| crystal | symmetry | system | functional | remark | acceptor ionization energy (0/-) [eV] |
|---|---|---|---|---|---|
| tetragonal Ba<sub>3</sub>Lu<sub>2</sub>O<sub>5</sub>Se | P4/mmm, No. 123 | Mg<sub>Lu</sub> | ML-r2SCAN with HSE06 band edges | further charges may be stable | 0.48 |